These notes report only estimates from a machine-learned model of what the named methods would give, not calculations or measurements. Some random noise has been added.

What does ML-HSE06 give for the binding energy (drop in energy from two distant neutral defects to one neutral pair) of silicon containing one C atom in place of a host Si atom and the Cl-on-Si substitution as nearest neighbours? 1.42 eV.
The binding energy (separated minus paired, all defects neutral) obtained with ML-HSE06 for Sn at a site normally held by Si with Re occupying one Si site as its nearest neighbour in silicon is -0.2 eV.
The short answer is that the ML-HSE06 neutral binding energy (referenced to the two isolated neutral defects, positive if pairing is favoured) for Br substituting for Ge directly beside a single Mn atom replacing Si in SiGe, ordered as zinc blende (the real alloy is random) is about 2.36 eV.
The ML-HSE06 functional places the interstitial detachment energy (cost of moving the added interstitial far from the cluster, all species neutral) for interstitial F held at the vacancy-centred Ga2V cluster in silicon at 2.98 eV.
In this work, the pair binding energy (neutral charge states, negative if unbound) for the Mn_i defect and the C_i defect on neighbouring sites in germanium at the ML-HSE06 level is about 2.28 eV.
Question: For Sb on the Ge sublattice as a nearest neighbour of substitutional Ba on the Ge site in SiGe, ordered as zinc blende (the real alloy is random), what is the defect-pair binding energy (all species neutral, positive for attraction) in ML-HSE06? Answer: about 1.56 eV.
This section concerns the nearest-neighbour configuration of a single B interstitial and the Cl interstitial in Ge, whose neutral complex binding energy in ML-HSE06 is 1.6 eV.
Question: For Zn on a host lattice site adjacent to Ti on the Si sublattice in Si, what is the pair stabilization energy (energy saved by combining two neutral defects into a neutral complex) in ML-HSE06? Answer: about 0.9 eV.
With exchange and correlation described by ML-HSE06, the defect-defect binding energy for substitutional Cl on the Si site and an interstitial W atom on neighbouring sites in silicon (remark: all defects neutral) is 2.3 eV.
What does ML-HSE06 give for the full dissociation energy (cost of separating the cluster into a vacancy and individual dopants, all neutral) of the vacancy-dopant cluster GaSn2V in germanium? 1.83 eV.
Modelling the Nb_Si substitutional defect as a nearest neighbour of Cu on the Si sublattice in SiGe, ordered as zinc blende (the real alloy is random) (remark: all defects neutral) with ML-HSE06, one finds that the pair binding energy is 1.3 eV.
For the pair binding strength (energy by which the neutral pair lies below its separate neutral constituents) for Li on a host lattice site and the Li-on-Si substitution on neighbouring sites in Si, the ML-HSE06 value is 2.1 eV.
ML-HSE06 puts the pair binding energy (energy of the isolated neutral defects minus that of the neutral pair) for a complex of N on a host lattice site and Ni substituting for Si at nearest-neighbour separation in Si (Fd-3m) at 2.03 eV.
Within the ML-HSE06 approximation, the interstitial detachment energy (cost of moving the added interstitial far from the cluster, all species neutral) for the Pd_i defect added to a vacancy with one As on neighbouring lattice sites in silicon takes the value 3.7 eV.
We consider the GaIn3V complex in germanium, for which the ML-HSE06 total binding energy (energy released on assembling the neutral cluster from isolated neutral defects) is 3.7 eV.
For a pair of adjacent defects in SiGe (F-43m) comprising substitutional F on the Ge site and vanadium at a site normally held by Si, we find the ML-HSE06 binding energy (energy released when two neutral defects form a neutral pair) to be 2.8 eV.
